Machine-learning estimates, not calculations

C (space group Fd-3m, #227), Si at a substitutional site neighboring Cu at a substitutional site by estimated hybrid DFT (HSE06) → binding energy Eb (Cu_C• + Si_C× -> (Cu_C–Si_C)•, energy released on pairing) 1.52 eV
zircon-type HfSiO4, Sn on the Si site neighboring Ga on the Si site by ML-hybrid DFT (HSE06) → binding energy Eb (Ga_Si• + Sn_Si• -> (Ga_Si–Sn_Si)••, energy released on pairing) 0.01 eV
InGaZnO4 (space group P2/m, #10), Ga self-interstitial neighboring Ca on the In site, an ordered alloy by surrogate hybrid DFT (HSE06) → binding energy Eb (Fermi energy at mid-gap, energy released on pairing) 2.22 eV
diamond cubic Si, Pd at a substitutional site neighboring Ge at a substitutional site by surrogate hybrid DFT (HSE06) → binding energy Eb (Ge_Si× + Pd_Si′ -> (Ge_Si–Pd_Si)′, energy released on pairing) 0.01 eV
tetragonal rutile SnO2, Te on the O site neighboring C on the O site by surrogate hybrid DFT (HSE06) → binding energy Eb (neutral pair from neutral constituents, energy released on pairing) 1.58 eV
HfZrO4 (space group Pc), Lu on Zr's site next to a vacancy of Hf, an ordered alloy by surrogate hybrid DFT (HSE06) → binding energy Eb (Lu_Zr• + V_Hf× -> (Lu_Zr–V_Hf)•, energy released on pairing) 1.18 eV
beta-Si3N4, Ge on the Si site neighboring Ag on the Si site by ML-hybrid DFT (HSE06) → binding energy Eb (Fermi energy at mid-gap, energy released on pairing) 0.03 eV
4H-SiC (space group P63mc), Ge on Si's site next to interstitial vanadium (V, which isn't a vacancy) by ML-estimated hybrid DFT (HSE06) → binding energy Eb (neutral pair from neutral constituents, energy released on pairing) 0.02 eV
cubic Sc2O3, Te on the O site neighboring F on the O site by surrogate hybrid DFT (HSE06) → binding energy Eb (Fermi energy at mid-gap, energy released on pairing) 0.45 eV
CuAu-type In0.5Ga0.5As, interstitial N neighboring Ti on the In site, an ordered alloy by ML-hybrid DFT (HSE06) → binding energy Eb (Ti_In• + N_i× -> (Ti_In–N_i)•, energy released on pairing) 0.52 eV
β-Ga2O3 (space group C2/m, #12), Ti on the Ga site neighboring Mo on the Ga site by ML-predicted hybrid DFT (HSE06) → binding energy Eb (neutral pair from neutral constituents, energy released on pairing) 0.05 eV
2H-WSe2, Sb on the W site neighboring Nb on the W site by estimated hybrid DFT (HSE06) → binding energy Eb (Nb_W′ + Sb_W′ -> (Nb_W–Sb_W)′′, energy released on pairing) -0.51 eV